ML estimates for known or invented materials (not calculations):

At the ML-DFT-r2SCAN level, Ca3V on amorphous SiO2 (remark: a learned potential made the glass) shows a W_sep (unrelaxed) of 3.11 J/m².

According to ML-DFT-r2SCAN, monoclinic Zn2Si3O8 [C2/m] has an electron effective mass of 0.41 m₀.